crystal & space group & method & static k value \\
\hline
Gd4 O8 Th1 & C2/c & ML-r2SCAN & 16.9 \\
Mn5 O28 Si8 Sr7 & P1 & ML-r2SCAN & 9.9 \\